Predictions of a model fitted to DFT for possibly hypothetical materials

ML-r2SCAN with HSE06 band edges run on Ti3Sb on BeTe(001) (remark: this method failed a lab check) finished: electron barrier = 1.67 eV